Machine-learning estimates for known or invented materials (not simulated directly)

ML-HSE06 with spin–orbit coupling run on AlAs0.1875P0.8125/GaAs on AlSb(001) (remark: this method failed a lab check) finished: conduction band lineup (GaAs measured from AlAs0.1875P0.8125) = -0.26 eV
ML-HSE06 with spin–orbit coupling run on Ga0.75In0.25N/Mg0.25Cd0.0625Zn0.6875O heterostructure (substrate: GaN(0001)) (remark: this method failed a lab check) finished: conduction band lineup (Mg0.25Cd0.0625Zn0.6875O measured from In0.25Ga0.75N) = 0.47 eV
ML-HSE06 with spin–orbit coupling run on AlAs/In0.4375Al0.5625As0.4375P0.5625 heterostructure (substrate: GaAs(001)) (remark: this method failed a lab check) finished: conduction band lineup (In0.4375Al0.5625As0.4375P0.5625 measured from AlAs) = 0.08 eV
ML-HSE06 with spin–orbit coupling run on GaAs0.4375Sb0.5625/InAs on GaSb(001) (remark: this method failed a lab check) finished: conduction band lineup (InAs measured from GaAs0.4375Sb0.5625) = -0.47 eV
ML-HSE06 with spin–orbit coupling run on In0.125Al0.8125Ga0.0625As0.0625P0.9375/Al0.75In0.25P heterostructure (substrate: Si(110)) (remark: this method failed a lab check) finished: conduction band lineup (In0.25Al0.75P measured from In0.125Al0.8125Ga0.0625As0.0625P0.9375) = -0.01 eV
ML-HSE06 with spin–orbit coupling run on In0.1875Al0.8125N/In0.1875Al0.4375Ga0.375N on GaN(10−10) (remark: this method failed a lab check) finished: conduction band lineup (In0.1875Al0.4375Ga0.375N measured from In0.1875Al0.8125N) = -0.31 eV
ML-HSE06 with spin–orbit coupling run on Ga0.875Al0.125Sb/Al0.3125In0.6875As heterostructure (substrate: GaSb(110)) (remark: this method failed a lab check) finished: conduction band lineup (In0.6875Al0.3125As measured from Al0.125Ga0.875Sb) = -0.77 eV
ML-HSE06 with spin–orbit coupling run on CdTe/Cd0.8125Mg0.1875Te on Zn0.125Cd0.875Te(001) (remark: this method failed a lab check) finished: conduction band lineup (Cd0.8125Mg0.1875Te measured from CdTe) = 0.16 eV
ML-HSE06 with spin–orbit coupling run on In0.9375Al0.0625As0.25P0.75/AlSb0.5As0.5 heterostructure (substrate: InAs0.625P0.375(001)) (remark: this method failed a lab check) finished: conduction band lineup (AlAs0.5Sb0.5 measured from In0.9375Al0.0625As0.25P0.75) = 0.66 eV
ML-HSE06 with spin–orbit coupling run on Zn0.0625Cd0.0625Mg0.875S/In0.3125Ga0.6875As0.5P0.5 heterostructure (substrate: GaAs(001)) (remark: this method failed a lab check) finished: conduction band lineup (In0.3125Ga0.6875As0.5P0.5 measured from Zn0.0625Cd0.0625Mg0.875S) = -0.45 eV
ML-HSE06 with spin–orbit coupling run on In0.25Ga0.75P/AlP on GaAs(001) (remark: this method failed a lab check) finished: conduction band lineup (AlP measured from In0.25Ga0.75P) = -0.55 eV
ML-HSE06 with spin–orbit coupling run on InSb0.5As0.5/InSb0.125As0.875 heterostructure (substrate: In0.8125Ga0.1875Sb(001)) (remark: this method failed a lab check) finished: conduction band lineup (InAs0.875Sb0.125 measured from InAs0.5Sb0.5) = -0.26 eV
ML-HSE06 with spin–orbit coupling run on GaSb/In0.9375Al0.0625As0.6875Sb0.3125 heterostructure (substrate: GaSb(110)) (remark: this method failed a lab check) finished: conduction band lineup (In0.9375Al0.0625As0.6875Sb0.3125 measured from GaSb) = -0.70 eV
ML-HSE06 with spin–orbit coupling run on Ga0.0625In0.9375P/InP heterostructure (substrate: GaAs(001)) (remark: this method failed a lab check) finished: conduction band lineup (InP measured from In0.9375Ga0.0625P) = 0.00 eV
ML-HSE06 with spin–orbit coupling run on GaAs/InP0.3125As0.6875 heterostructure (substrate: InP(001)) (remark: this method failed a lab check) finished: conduction band lineup (InAs0.6875P0.3125 measured from GaAs) = -0.24 eV
ML-HSE06 with spin–orbit coupling run on Ga0.0625In0.9375As/In0.9375Ga0.0625As0.5Sb0.5 heterostructure (substrate: Si0.25Ge0.75(001)) (remark: this method failed a lab check) finished: conduction band lineup (In0.9375Ga0.0625As0.5Sb0.5 measured from In0.9375Ga0.0625As) = 0.19 eV
ML-HSE06 with spin–orbit coupling run on Si0.09375Ge0.84375Sn0.0625/Ge0.15625Si0.84375 heterostructure (substrate: HgSe(001)) (remark: this method failed a lab check) finished: conduction band lineup (Si0.84375Ge0.15625 measured from Si0.09375Ge0.84375Sn0.0625) = -0.28 eV
ML-HSE06 with spin–orbit coupling run on Ga0.25Al0.75As/Cd0.625Zn0.375S heterostructure (substrate: GaAs(110)) (remark: this method failed a lab check) finished: conduction band lineup (Zn0.375Cd0.625S measured from Al0.75Ga0.25As) = -0.73 eV
ML-HSE06 with spin–orbit coupling run on Al0.625Ga0.375As0.625Sb0.375/AlSb0.25As0.75 heterostructure (substrate: In0.25Al0.75As(001)) (remark: this method failed a lab check) finished: conduction band lineup (AlAs0.75Sb0.25 measured from Al0.625Ga0.375As0.625Sb0.375) = -0.25 eV
ML-HSE06 with spin–orbit coupling run on In0.6875Al0.3125As0.9375Sb0.0625/ZnTe0.5625S0.4375 heterostructure (substrate: InP(001)) (remark: this method failed a lab check) finished: conduction band lineup (ZnS0.4375Te0.5625 measured from In0.6875Al0.3125As0.9375Sb0.0625) = 0.71 eV
ML-HSE06 with spin–orbit coupling run on Ga0.4375Al0.5625Sb/ZnTe heterostructure (substrate: InAs(001)) (remark: this method failed a lab check) finished: conduction band lineup (ZnTe measured from Al0.5625Ga0.4375Sb) = 0.15 eV
ML-HSE06 with spin–orbit coupling run on In0.5Ga0.5P/Al0.125In0.875P0.9375Sb0.0625 on GaAs(001) (remark: this method failed a lab check) finished: conduction band lineup (Al0.125In0.875P0.9375Sb0.0625 measured from In0.5Ga0.5P) = -0.21 eV
ML-HSE06 with spin–orbit coupling run on In0.5625Al0.4375As0.6875P0.3125/In0.5625Al0.4375As on InP(001) (remark: this method failed a lab check) finished: conduction band lineup (In0.5625Al0.4375As measured from In0.5625Al0.4375As0.6875P0.3125) = -0.13 eV
ML-HSE06 with spin–orbit coupling run on InP0.6875Sb0.3125/In0.3125Ga0.6875As on AlAs0.125Sb0.875(001) (remark: this method failed a lab check) finished: conduction band lineup (In0.3125Ga0.6875As measured from InP0.6875Sb0.3125) = -0.30 eV
ML-HSE06 with spin–orbit coupling run on AlAs0.875P0.125/AlAs0.5625Sb0.4375 on GaAs(110) (remark: this method failed a lab check) finished: conduction band lineup (AlAs0.5625Sb0.4375 measured from AlAs0.875P0.125) = -0.15 eV
ML-HSE06 with spin–orbit coupling run on InAs0.0625P0.9375/In0.0625Al0.25Ga0.6875Sb on AlSb(001) (remark: this method failed a lab check) finished: conduction band lineup (In0.0625Al0.25Ga0.6875Sb measured from InAs0.0625P0.9375) = 0.66 eV
ML-HSE06 with spin–orbit coupling run on In0.625Al0.25Ga0.125As/In0.875Ga0.125As0.3125P0.6875 heterostructure (substrate: InP(001)) (remark: this method failed a lab check) finished: conduction band lineup (In0.875Ga0.125As0.3125P0.6875 measured from In0.625Al0.25Ga0.125As) = -0.03 eV
ML-HSE06 with spin–orbit coupling run on Ge0.75Si0.25/GaSb0.3125As0.6875 heterostructure (substrate: Si(001)) (remark: this method failed a lab check) finished: conduction band lineup (GaAs0.6875Sb0.3125 measured from Si0.25Ge0.75) = 0.09 eV
ML-HSE06 with spin–orbit coupling run on Al0.0625Ga0.9375As0.625P0.375/Al0.1875Ga0.8125P on GaAs(110) (remark: this method failed a lab check) finished: conduction band lineup (Al0.1875Ga0.8125P measured from Al0.0625Ga0.9375As0.625P0.375) = -0.05 eV
ML-HSE06 with spin–orbit coupling run on In0.6875Al0.3125As0.625P0.375/In0.1875Al0.8125As0.5Sb0.5 on InAs(110) (remark: this method failed a lab check) finished: conduction band lineup (In0.1875Al0.8125As0.5Sb0.5 measured from In0.6875Al0.3125As0.625P0.375) = 0.85 eV
ML-HSE06 with spin–orbit coupling run on Ga0.875In0.125As/Ga0.0625Al0.9375P heterostructure (substrate: GaAs(001)) (remark: this method failed a lab check) finished: conduction band lineup (Al0.9375Ga0.0625P measured from In0.125Ga0.875As) = -0.15 eV
ML-HSE06 with spin–orbit coupling run on GaAs/GaP heterostructure (substrate: In0.5Al0.5As0.3125P0.6875(110)) (remark: this method failed a lab check) finished: conduction band lineup (GaP measured from GaAs) = 0.14 eV